In place of calculations or measurements, all entries below give a machine-learned model's estimate of what the named method would yield. Some random noise has been added.

In surrogate DFT-HSE06, the stepwise interstitial binding energy associated with the In2V cluster in diamond-cubic Ge after capturing the Pt_i defect (remark: all defects neutral) is 2.6 eV.
The surrogate r2SCAN+rVV10 data give the relaxed separation work (lower of the values for leaving the impurity on the film or on the substrate) for Y2SiO5(001) (X2 oxyorthosilicate type) covered first with 4.8 atoms of Cr per square nanometre and then with Cr(110) (remark: this method failed a lab check: a work of adhesion's change between two substrates) as 1.9 J/m^2.
System: H at an interstitial site adjacent to Co at an interstitial site (H$_\text{i}$–Co$_\text{i}$) in CuAu-type In$_{0.5}$Ga$_{0.5}$As (compositionally ordered alloy); functional: surrogate DFT-HSE06; E$_{bind}$ (neutral pair from neutral constituents, positive = bound): 1.9 eV.
For a defect pair of substitutional Cl on the S site and an interstitial Al atom (Cl_S–Al_i) in cubic zinc sulphide, the surrogate DFT-HSE06 binding energy (positive if they attract) (between neutral defects) is about 0.69 eV.
The value we adopt for the surrogate DFT-HSE06 association energy (positive if bound) for neutral pair from neutral constituents of O on C's site next to interstitial Co in 4H-SiC (P63mc) is 2.49 eV.
